{"compound": "Zr5Si3B", "space_group": "P63/mcm, hexagonal", "system": "(21-30) facet", "method": "ML-DFT-PBEsol", "work function φ [eV]": 4.4}
{"compound": "Ba2CuPO", "space_group": "P21/m, monoclinic", "method": "ML-DFT-r2SCAN", "effective hole mass [m0]": 0.4}
{"compound": "glassy Si–As (19 at.% Si and 81 at.% As)", "method": "an ML model of a learned potential", "ρ_mass [g/cm^3]": 4.1}
{"compound": "crystalline W3TiN4/Al2O3 interface, interfacial oxygen 7 nm⁻²", "method": "ML-DFT-r2SCAN", "remark": "a learned potential made the glass", "unrelaxed work of adhesion [J/m2]": 3.4}
{"compound": "Rb2ZrBi2", "space_group": "Ibam", "system": "neutral Bi vacancy, Bi-rich", "method": "ML-r2SCAN+rVV10", "formation energy [eV]": 2.8}
{"compound": "Ca2P", "space_group": "I4/mcm, tetragonal", "system": "(100) facet", "method": "ML-DFT-r2SCAN", "γ_surf [J/m2]": 0.7}
{"compound": "UOs2SiC", "space_group": "Cmcm, orthorhombic", "method": "ML-DFT-r2SCAN", "incompressibility [GPa]": 232}
{"compound": "Th3B12N2", "space_group": "I4/mmm, tetragonal", "method": "ML-DFT-r2SCAN", "incompressibility [GPa]": 191}
{"compound": "amorphous Hf67La12Ag11Ti10 oxide", "method": "ML-r2SCAN+rVV10", "remark": "a learned potential made the glass", "formation energy [eV/atom]": -3.5}
{"compound": "Sc2Si2O7", "space_group": "Fd-3m", "system": "Si on Sc's site", "method": "ML-DFT-HSE06", "remark": "further charges may be stable", "(0/−1) charge transition level above the VBM [eV]": 5.4}
{"compound": "Cd4Se3O", "space_group": "Pmn21, orthorhombic", "system": "point defect Mn_i, in the growth limit that most favours this defect", "method": "ML-r2SCAN+rVV10 with HSE06 band edges", "remark": "further charges may be stable", "E_form (EF at midgap) [eV]": 0.0}
{"compound": "Cd2YTaO6", "space_group": "Pca21, orthorhombic", "method": "ML-DFT-r2SCAN", "elastic shear modulus [GPa]": 63}
{"compound": "In8SbO8", "space_group": "Fm-3m, cubic", "method": "ML-DFT-PBEsol", "elastic shear modulus [GPa]": 22}
{"compound": "Hf5Si3/Si (100) metal-semiconductor junction, with segregated Au", "method": "ML-DFT-r2SCAN", "interface energy per unit area [J/m2]": 0.9}
{"compound": "MgZnTeS", "space_group": "R3m, rhombohedral", "method": "ML-DFT-r2SCAN", "mean κ_lat at 300 K with no phonon–isotope scattering (r2SCAN phonon BTE) [W/m-K]": 16}
{"compound": "Ca3RuN3", "space_group": "Cmcm", "method": "ML-DFT-PBEsol", "incompressibility [GPa]": 96}